Machine-learning estimates, not calculations

When the monoclinic Sr₂B₂O₅(100)/zircon-type CaCrO₄(110) interface is calculated with estimated r2SCAN+rVV10, the work of separation is 0.65 J/m².

When the cubic LaSb(100)/λ-LaBO₃(101) interface is calculated with estimated r2SCAN+rVV10 (remark: this method failed a lab check: work of separation), the work of separation is 0.63 J/m².

We ran estimated r2SCAN+rVV10 on Pm-3m HfIr3(100) on P-4m2 AlGaAs2(112) [zincblende (110)] (remark: this method failed a lab check: work of separation) and found that its work of separation is 3.71 J/m².

When the NaCl-type InTe(100)/cubic Cu₃Au(100) interface is calculated with estimated r2SCAN+rVV10, the work of separation is 1.55 J/m².